About these data: all values are estimated by a machine-learned model of the named method and are neither calculated nor measured. Some random noise has been added.

For the Sn(100)/SnO2(101) (rutile structure) stack with Cl at 2.8 atoms per nm² between the layers (remark: this method failed a lab check: a work of adhesion's change between two substrates), we find the ML-estimated r2SCAN+rVV10 film-substrate work of separation (including relaxation, with the impurity remaining on the surface where it is more stable) to be about 0.8 J/m2.
Checked the ML-estimated HSE pairing energy for neutral defects (energy cost of separating the pair) for a vanadium interstitial paired with a niobium interstitial in zincblende Si0.5Ge0.5 (ordered alloy) and got about 0.8 eV.
Within the ML-estimated HSE approximation, the pairing energy (neutral defects, energy cost of separating the pair) for a tantalum–tantalum defect pair (Ta_{i}–Ta_{i}) in cubic zinc telluride (ZnTe) (F-43m) takes the value 1.62 eV.
In this work, the work of separation (relaxed, with the impurity staying on whichever surface gives the lower energy) for the CuZn(110)-on-Zr-terminated Zr2SnC(0001) (211 MAX structure) interface carrying B at 1/4 monolayer coverage (remark: this method has passed no lab check, and failed one on pairs that react) at the ML-estimated r2SCAN+rVV10 level is 4.17 J/m2.
Turning to the Ge2NV complex in Si-I, the ML-estimated HSE total binding energy (neutral cluster relative to all its separate neutral parts, positive if bound) amounts to about 3.1 eV.
As for one Fe atom in an interstitial position at the Si(110) face beneath a layer of PdSn4 (remark: an idealized interface), the interfacial segregation energy (energy at the preferred interface site, taking the semiconductor interior as zero) with ML-estimated r²SCAN comes out at -1.34 eV.
For reference, the ML-estimated r²SCAN best-site segregation energy for Te at a site normally held by Si located at the SiGe(100)/Gd boundary (remark: an idealized interface) is about -4.2 eV.
The ML-estimated r²SCAN functional places the relaxed adhesion energy (work per area to split the interface, minimized over which surface keeps the impurity) for Rh(111) on Li2CO3(001) (zabuyelite structure) with S at 8.5 atoms per nm² trapped beneath the film (remark: not checked against measurements) at 0.04 J/m2.
The ML-estimated HSE functional places the incremental interstitial binding energy for the Zn_i defect added to a cluster of four Ga substituted next to a vacancy in Ge (remark: all defects neutral) at 3.3 eV.
System: Bi at a site normally held by Si at the interface between amorphous Hf0.5Zr0.5O1.45N0.36 and Si(100) (remark: an idealized interface; a learned potential made the glass); functional: ML-estimated r²SCAN; dopant segregation energy: -1.1 eV.
